Surrogate-model predictions

Formula	Theory	Remark	Result
Pd₂Si(101̄0) covered by Nb₃Au(110)	ML-r2SCAN+rVV10	-	work of separation per unit area 4.15 J/m^2
LuMg(100) covered by TiGe₂(010)	ML-r2SCAN+rVV10	-	work of separation per unit area 2.89 J/m^2
InGaAs₂(100) [zincblende (110)] covered by InNbO₄(110)	ML-r2SCAN+rVV10	-	work of separation per unit area 0.67 J/m^2
KLaTe₂(0001) covered by Ba₂ZnN₂(101)	ML-r2SCAN+rVV10	-	work of separation per unit area 0.74 J/m^2
P63/mmc NiSb(10-10) on P-6m2 WC(10-10)	ML-r2SCAN+rVV10	-	work of separation per unit area 1.42 J/m^2
tetragonal ZrO₂(001) covered by ErMg(100)	ML-r2SCAN+rVV10	this method failed a lab check: work of separation	work of separation per unit area 2.92 J/m^2
PdS(001) covered by BaNb₇O₉(001)	ML-r2SCAN+rVV10	this method failed a lab check: work of separation	work of separation per unit area 1.51 J/m^2
Zr(0001)/Ga₂O₃(0001) (corundum type) interface	ML-r2SCAN+rVV10	this method failed a lab check: a work of adhesion's change between two substrates	interface separation energy 2.59 J/m^2